These calculated values have been blurred a little, so none is exact

{"formula": "monoclinic HfO2", "case": "pair made of Sn replacing Hf and Ta replacing Hf", "xc": "approximate hybrid DFT (HSE06)", "remark": "some electrons of Sn_Hf–Ta_Hf(-3) may be the host's own", "binding energy (positive if they attract) (Sn_Hf(-2) + Ta_Hf(-1) → Sn_Hf–Ta_Hf(-3)) [eV]": -0.25}